Learned estimates of DFT results for materials that may not exist (not first-principles results)

When La2Ga (space group I4/mcm) is calculated with ML-r2SCAN, the cohesive energy is 4.04 eV/atom.

When Co7Cu6Ni2Sc8 (space group #156) is calculated with ML-r2SCAN, the cohesive energy is 4.52 eV/atom.

When Br3Cl3Fr8O (space group #166) is calculated with ML-r²SCAN+rVV10, the cohesive energy is 3.18 eV/atom.

We ran ML-r²SCAN+rVV10 on Ag3CrCuS2Sb3Se6 (space group #6) and found that its cohesive energy is 3.30 eV/atom.